Machine-learning estimates, not calculations

ML-r²SCAN+rVV10 run on P-3m1 Pr2O3 (0001) on P-1 Mg2V2O7 (001) finished: work of separation = 1.4 J/m²
ML-r²SCAN+rVV10 run on C2/m TiO (001) on P63/mmc Zr (0001) finished: work of separation = 2.81 J/m²
ML-r²SCAN+rVV10 run on P42/mnm TaO2 (101) on P6/mmm YCo5 (10-10) finished: work of separation = 2.7 J/m²
ML-r²SCAN+rVV10 run on TiSi-terminated Ti5Si3 (0001) (Mn5Si3 structure) covered by Tl (0001) (remark: this method has passed no lab check, and failed one on pairs that react) finished: work of separation = 1.42 J/m²
ML-r²SCAN+rVV10 run on I4/mmm Pt2Si (101) on Fm-3m SnF3 (111) (remark: this method failed a lab check: work of separation) finished: work of separation = 0.52 J/m²
ML-r²SCAN+rVV10 run on PbO (001) (litharge structure) covered by W (110) (remark: this method failed a lab check: a work of adhesion's change between two substrates) finished: work of separation = 0.89 J/m²
ML-r²SCAN+rVV10 run on I41/amd MoB (001) on I41md TaP (001) finished: work of separation = 5.03 J/m²
ML-r²SCAN+rVV10 run on Cu3Au(111) on C(110) (diamond structure) (remark: this method failed its lab check) finished: work of separation = 2.67 J/m²
ML-r²SCAN+rVV10 run on P-3m1 Ge2Sb2Te5 (0001) on Pnma GdScO3 (110) finished: work of separation = 0.36 J/m²
ML-r²SCAN+rVV10 run on Pm-3m ZrRu (110) on Fm-3m Ir2P (100) finished: work of separation = 5.17 J/m²
ML-r²SCAN+rVV10 run on R32 Ni3S2 (01-12) on Fm-3m ScN (100) (remark: this method failed a lab check: work of separation) finished: work of separation = 1.79 J/m²
ML-r²SCAN+rVV10 run on Cmcm ScGe (001) on Im-3m W (111) finished: work of separation = 3.65 J/m²
ML-r²SCAN+rVV10 run on Fddd TiSi2 (111) on Fm-3m ScSe (100) finished: work of separation = 1.21 J/m²
ML-r²SCAN+rVV10 run on Immm Ti3B4(001) on R-3m Ti8C5(01-15) finished: work of separation = 3.91 J/m²
ML-r²SCAN+rVV10 run on TiC (110) (rock salt structure) covered by Sn (100) (remark: this method has passed no lab check, and failed one on pairs that react) finished: work of separation = 2.51 J/m²
ML-r²SCAN+rVV10 run on Cmcm HfSi2 (021) on C2/m As2Te3 (001) (remark: this method failed a lab check: work of separation) finished: work of separation = 1 J/m²
ML-r²SCAN+rVV10 run on Fm-3m La (100) on I4/mmm HfH2 (112) finished: work of separation = 2.24 J/m²
ML-r²SCAN+rVV10 run on Fd-3m TiW (111) [bcc (111)] on P-31m Ta2N (0001) finished: work of separation = 5.14 J/m²
ML-r²SCAN+rVV10 run on Fd-3m SrPd2(111) on Pn-3m Ag2O(110) (remark: this method failed a lab check: work of separation) finished: work of separation = 2.92 J/m²
ML-r²SCAN+rVV10 run on I41/amd TiO2 (112) on Fm-3m NiO (100) finished: work of separation = 0.88 J/m²
ML-r²SCAN+rVV10 run on Fm-3m TbAs(100) on I-42d ZnSnP2(100) (remark: this method failed a lab check: work of separation) finished: work of separation = 0.66 J/m²
ML-r²SCAN+rVV10 run on P63/m Nb3Se4 (10-10) on Pm-3m LaMg (110) finished: work of separation = 1.66 J/m²
ML-r²SCAN+rVV10 run on P21/m ZrS3 (001) on F-43m YNiBi (110) finished: work of separation = 1.05 J/m²
ML-r²SCAN+rVV10 run on Au(111) on C(111) (diamond structure) (remark: this method failed its lab check) finished: work of separation = 0.77 J/m²
ML-r²SCAN+rVV10 run on F-43m GaAs(110) on P42/mnm ZnF2(110) finished: work of separation = 0.4 J/m²
ML-r²SCAN+rVV10 run on P63/mmc PtSb(10-10) on Fd-3m YPt2(100) finished: work of separation = 2.51 J/m²
ML-r²SCAN+rVV10 run on Pm-3m RbGeI3 (110) on R3c BiFeO3 (11-20) finished: work of separation = 0.6 J/m²
ML-r²SCAN+rVV10 run on Imm2 Cu2SnTe3(121) on Fddd TiSi2(010) finished: work of separation = 1.52 J/m²
ML-r²SCAN+rVV10 run on P-62m TaN (11-20) on Im-3m Nb (110) finished: work of separation = 4.56 J/m²
ML-r²SCAN+rVV10 run on P4/mmm CoPt (001) on I-42d CuGaSe2 (110) (remark: this method failed a lab check: work of separation) finished: work of separation = 2.38 J/m²
ML-r²SCAN+rVV10 run on P21/c Co2Al9 (001) on I4/mmm TiAl3 (001) finished: work of separation = 4.08 J/m²
ML-r²SCAN+rVV10 run on C2/m Lu2Si2O7 (110) on P4/mmm K2PtCl4 (111) finished: work of separation = 0.44 J/m²